Calculated results with some random noise added

At the approximate HSE06 level, mobile interstitial W with charge +4 in TiO2 (anatase) shows a hopping barrier for long-range diffusion (in all three dimensions) of 2.45 eV.

At the approximate HSE06 level, B in place of one Mg atom next to a F_O substitution in MgO (space group Fm-3m) (remark: B_Mg–F_O can rearrange into a lower defect; some electrons of B_Mg(-2) may be the host's own) shows a binding energy of the -1 complex of 1.85 eV.

According to approximate HSE06, N on O's site next to interstitial H in monoclinic ZrO2 (space group P21/c) has a E(0/-2) − E_VBM of 4.65 eV.

According to approximate HSE06, Ge replacing a Si atom next to S in place of one Si atom in c-Si has a binding energy for Ge_Si(0) + S_Si(+2) → Ge_Si–S_Si(+2) of 0.25 eV.

At the approximate HSE06 level, a N_O substitution in monoclinic HfO2 shows a E(+2/-1) − E_VBM of 1.61 eV.

At the approximate HSE06 level, a vacancy on the W sublattice directly beside N substituting for Se in 2H-WSe2 (space group P63/mmc) shows a -1/-2 level, VBM-referenced of 0.31 eV.

At the approximate r2SCAN level, the +1 state of Na atom at an interstitial site in Al2O3 (corundum) shows a migration barrier (within the (0 0 1) plane) of 2.79 eV.

According to approximate HSE06, Al on Ga's site next to Ca on Ga's site in monoclinic Ga2O3 has a neutral complex dissociation energy of -0.09 eV.